melt-quenched amorphous SiO2–Ta2O5 (70.1 mol% SiO2, 29.9 mol% Ta2O5) by ML-r2SCAN (remark: a learned potential made the glass) -> static relative permittivity 8
caesium hexafluorobismuthate (R-3) by ML-r2SCAN (remark: without LO-TO splitting) -> highest optical phonon frequency at Γ 561 cm-1
MoB (112) covered by Rh (111) by ML-r2SCAN+rVV10 (remark: this method failed a lab check) -> separation work 4.9 J/m2
CaUZr2O6 (Pmc2_1) by ML-r2SCANh -> static dielectric constant 24
WO3 (010) covered by Nb (110) by ML-r2SCAN+rVV10 with HSE06 band edges -> n-SBH -0.1 eV
BaMgCdCl6 (P-31c) by ML-HSE06 -> predicted band gap Eg 5.8 eV
elemental silver (R-3m), gallium dissolved at low concentration by ML-r2SCAN+rVV10 -> solution energy referenced to the solute's elemental chemical potential 0.0 eV
vanadia (Pnma), molybdenum atom occupying a vanadium lattice site (Mo_V) by ML-HSE06 (remark: further charges may be stable) -> charge-state transition level (+1/0) referenced to the VBM 2.7 eV
C2/m TaAs2(100) on Fm-3m SrTe(100) by ML-r2SCAN+rVV10 (remark: this method failed a lab check) -> ideal work of separation (W_sep) 0.7 J/m2
1L-WS2 on a ZrSiSe electrode by ML-r2SCAN+rVV10 -> unrelaxed work of adhesion 0.3 J/m2
ordered Ga0.5Al0.5Sb0.5P0.5 (R3m), cobalt atom occupying an aluminum lattice site (Co_Al) by an ML model of the study of a defect (r2SCAN, against HSE06's band edges) (remark: further charges may be stable) -> ΔEf of the defect at midgap under optimal growth conditions for its formation 1.8 eV
β-Al0.25In0.25Ga1.5O3/β-Al0.75Ga1.25O3 heterojunction, strained to β-Al1.25In0.25Ga0.5O3 (001) by an ML model of a dielectric-dependent hybrid + SOC (remark: this method failed a lab check) -> Ec(β-Al0.75Ga1.25O3) - Ec(β-Al0.25In0.25Ga1.5O3) 0.7 eV